Machine-learning estimates:

Task: estimate the ML-r²SCAN with HSE06's shift result for amorphous B72S28 oxide (remark: a learned potential made the glass; this method failed a lab check).
Answer: estimated Tauc gap energy E_T 7.21 eV

Task: estimate the ML-r²SCAN+rVV10 result for Au1 Te4 V1 (space group P2/m, No. 10).
Answer: plasma frequency 0.99 eV

Q: What does ML-r²SCAN with HSE06 band edges give for a Nb-for-Ti substitution in Ba4 O10 Ti3 (space group Fmm2, No. 42) (remark: further charges may be stable)?
A: The trap level E_t − E_v (0/-) is 3.88 eV.

Task: estimate the ML-r²SCAN+rVV10 result for ZrC(001) (rock salt type) covered by CuAu(101) (remark: this method failed a lab check).
Answer: interface separation energy 2.21 J m-2

Task: estimate the ML-r2SCAN result for Na1 Nb1 O6 Pr2 (space group P2_1/c, No. 14).
Answer: electron effective mass 3.1 m_e

Q: What does ML-r²SCAN+U give for Ti2Mn3ZnSn2O12 (space group R3) (remark: without LO-TO splitting)?
A: The maximum zone-center phonon frequency (no LO-TO splitting) is 696 cm^-1.

Task: estimate the ML-r²SCAN+rVV10 with HSE06 band edges result for the cubic Ir(110)/cubic SrTiO3(110) interface (remark: this method failed a lab check).
Answer: electron injection barrier 0.53 eV

Task: estimate the ML-r²SCAN+rVV10 with HSE06 band edges result for Al(001) on Hf-ended SrHfO3(010) (orthorhombic perovskite structure).
Answer: electron injection barrier 1.74 eV